These calculated values have been blurred a little, so none is exact.

The approximate HSE06 hybrid DFT prediction for the complex binding energy for neutral pair from neutral constituents (positive = bound) of a vacancy of S next to a vacancy of W in 2H-WS2 (P63/mmc) is 2.42 eV.
Here the complex binding energy for neutral pair from neutral constituents (positive = bound) for the vacancy-vacancy pair (VMo–VMo) in molybdenite (molybdenum disulfide) (P6_3/mmc) (remark: v_Mo–v_Mo can rearrange into a lower defect) is given by approximate HSE06 hybrid DFT as 3.0 eV.
Our approximate HSE06 hybrid DFT estimate of the complex binding energy for neutral pair from neutral constituents (positive = bound) for the magnesium-hydrogen pair (Mg_Ga–H_i) in zinc-blende gallium arsenide (F-43m) is 2.05 eV.
When F on O's site next to Ge on Si's site in α-quartz SiO2 (P3221) (remark: the host may rearrange around F_O(0)) is treated with approximate HSE06 hybrid DFT, the complex binding energy for neutral pair from neutral constituents (positive = bound) is 1.9 eV.
System: the beryllium-phosphorus pair (BeC–PC) in cubic diamond (carbon); functional: approximate HSE06 hybrid DFT; complex binding energy for neutral pair from neutral constituents (positive = bound): 5.52 eV.
The short answer is that the approximate HSE06 hybrid DFT complex binding energy for neutral pair from neutral constituents (positive = bound) for the carbon-vacancy pair (CN–VB) in zinc-blende boron nitride (remark: C_N–v_B can rearrange into a lower defect) is about 2.1 eV.
Evaluating the complex binding energy for neutral pair from neutral constituents (positive = bound) for the tin-vacancy pair (SnSi–VO) in low quartz (silica) with approximate HSE06 hybrid DFT gives about 1.9 eV.
With approximate HSE06 hybrid DFT, the complex binding energy for neutral pair from neutral constituents (positive = bound) for the nitrogen-zinc pair (NAs–ZnGa) in zinc-blende gallium arsenide is -0.5 eV.
Next is the phosphorus-silicon pair (PIn–SiIn) in zinc-blende indium phosphide (F-43m), where approximate HSE06 hybrid DFT puts the complex binding energy for neutral pair from neutral constituents (positive = bound) at 0.67 eV.
